formula & functional & remark & formation energy per atom [eV/atom] \\
\hline
amorphous N38B43Pt19 & ML-DFT (r2SCAN) & a learned potential made the glass & -0.77 \\
LaTa glass (atomic ratio La:Ta = 83:17) & ML-DFT (r2SCAN) & a learned potential made the glass & 0.14 \\
Mg–Y–Si–O–N glass (37.3 at.% Mg, 5.8 at.% Y, 5.3 at.% Si, 41.2 at.% O and 10.3 at.% N) & ML-r2SCAN+rVV10 & a learned potential made the glass & -2.60 \\
amorphous Fe65P19Si16 & ML-DFT (r2SCAN) & a learned potential made the glass & -0.15 \\
La21.8Nb6.9Zr6.2Pb1.5O63.7 glass & ML-r2SCAN+rVV10 & a learned potential made the glass & -3.51 \\
Zn26.1Ta7.7Hf4.1Sn2.9O59.3 glass & ML-r2SCAN+rVV10 & a learned potential made the glass & -2.24 \\
In24.8Ga12.2Zn3.7O59.3 glass & ML-r2SCAN+rVV10 & a learned potential made the glass & -1.83 \\
glassy P-Zr-N (35 at.% Zr and 14 at.% N, balance P) & ML-DFT (r2SCAN) & a learned potential made the glass & -1.01 \\
amorphous Fe68N16B8H8 at 2.279 g/cm³ & ML-r2SCAN+rVV10 & a learned potential made the glass & 0.15 \\
amorphous Nb92P4Zr4 & ML-DFT (r2SCAN) & a learned potential made the glass & 0.07 \\
amorphous Si76Au9Pb8Ca7 oxide & ML-r2SCAN+rVV10 & a learned potential made the glass & -2.76 \\
Zr19.4Al8.8Hf4.6Y2.5O64.8 glass & ML-r2SCAN+rVV10 & a learned potential made the glass & -3.60 \\
Te10.8Ta10.4Mg5.9Nb5.5O67.4 glass & ML-r2SCAN+rVV10 & a learned potential made the glass & -2.39 \\
ZrAlSi glass (atomic ratio Zr:Al:Si = 47:39:14) & ML-DFT (r2SCAN) & a learned potential made the glass & -0.43 \\
amorphous H45Sn24Ti31 at 2.270 g/cm³ & ML-r2SCAN+rVV10 & a learned potential made the glass & -0.17 \\
Sn15.8B13.3Ga7.7O63.2 glass & ML-r2SCAN+rVV10 & a learned potential made the glass & -2.01 \\
In16.5Sn13Zn9.8O60.6 glass & ML-r2SCAN+rVV10 & a learned potential made the glass & -1.73 \\
Ca14.4Al11.6Si9.6Hf4.4O59.9 glass & ML-r2SCAN+rVV10 & a learned potential made the glass & -3.30 \\
AlB glass (atomic ratio Al:B = 58:42, mass density 2.550 g cm⁻³) & ML-r2SCAN+rVV10 & a learned potential made the glass & 0.19 \\
Ge28.5Y5.8O65.7 glass & ML-r2SCAN+rVV10 & a learned potential made the glass & -2.04 \\
amorphous La70Ga30 oxide & ML-r2SCAN+rVV10 & a learned potential made the glass & -3.23 \\
glassy Se-Te-As-S (31 at.% Te, 15 at.% As and 7 at.% S, balance Se) & ML-r2SCAN+rVV10 & a learned potential made the glass & 0.06 \\
Ge13.8In13.8Ga9.7O62.8 glass & ML-r2SCAN+rVV10 & a learned potential made the glass & -1.82 \\
Si–La–Y–O–N glass (27.8 at.% Si, 8.2 at.% La, 3.1 at.% Y, 37.1 at.% O and 23.7 at.% N) & ML-r2SCAN+rVV10 & a learned potential made the glass & -2.44 \\